Crystal & Space group & Functional & Resistivity scaling figure of merit ρλ for the best axis [×10⁻¹⁶ Ω m²] \\
\hline
tetragonal Sr$_{2}$Ga$_{8}$Sn$_{2}$Pd$_{17}$ & P4/mmm, tetragonal & ML-r2SCAN & 16.1 \\
trigonal Pa$_{8}$Bi$_{2}$C$_{3}$V$_{3}$ & P-3m1, trigonal & ML-r2SCAN & 23.3 \\